# Surrogate-model predictions (not calculations)

compound  symmetry  system  theory  remark  result
Si(100) (Fd-3m)/CdGeAs2(110) (I-42d) heterojunction  -  -  ML-r²SCAN+rVV10 with HSE06 band edges  -  valence-band offset (Si minus CdGeAs2) -0.10 eV
intermetallic Ni3Zn2Ga  P4/mmm, tetragonal  (101) facet  ML-RPBE  -  RPBE adsorption energy of H -0.41 eV
BaCo2O3  Immm  neutral O vacancy, O-rich  ML-r2SCAN  -  formation energy 4.18 eV
intermetallic Sc2MnIr3  P6_3/mmc, hexagonal  (21-30) facet  ML-r2SCAN  -  workfunction 3.90 eV
magnesium bismuth antimonide (Mg14BiSb)  P-6m2, hexagonal  -  ML-r2SCAN  -  heat of formation -0.06 eV/atom
La2PdAl3  R-3m  -  ML-PBEsol  -  estimated energy gap 0.00 eV
HgBiSe2  P42/mmc  neutral Se vacancy, Se-rich  ML-r2SCAN  -  formation energy 0.80 eV
β-Ga2O3(100)/ScGa2 interface  -  -  ML-r2SCAN  -  γ_int -1.46 J/m2
SmYSeCl4  P-3m1, trigonal  neutral chlorine vacancy, Cl-rich regime  ML-r2SCAN  -  formation energy 4.57 eV
NaH2SeI  P2_1, monoclinic  -  ML-HSE06  -  estimated energy gap 4.57 eV
TiAl2 on Cd2SeTe(110)  -  -  ML-r2SCAN  -  γ_int 0.93 J/m2
amorphous Si28.6Al10.1O39.2N22.1  -  -  ML-r²SCAN+rVV10  a learned potential made the glass  mass density (ρ) 2.76 g/cc